Estimated by a model fitted to DFT

With ML-estimated hybrid DFT (HSE06), we obtain for diffusion of gallium-site lanthanum via gallium vacancies in β-gallia (space group C2/m, No. 12) (3- charge state) a migration barrier of 2.4 eV. With ML-hybrid DFT (HSE06), we obtain for Be on Si's site next to Te on O's site in Si2N2O (space group Cmc21) (remark: shallow levels aren't counted) a (0/+) defect level above the top of the valence band of 1.87 eV.